# Learned estimates of DFT results for known or invented materials (not simulated directly)

| crystal | symmetry | method | hole effective mass m_p* [m_0] |
|---|---|---|---|
| monoclinic Ag2HfTe3 | C2/m, monoclinic | ML-r2SCAN+rVV10 | 0.41 |
| monoclinic C14H12N2O6Zn | C2/c, monoclinic | ML-r2SCAN+rVV10 | 8.2 |
| monoclinic Be2BrClTe | C2/m, monoclinic | ML-r2SCAN+rVV10 | 1.10 |
| monoclinic C14H12CuN8O2 | C2/c, monoclinic | ML-r2SCAN+rVV10 | 13.9 |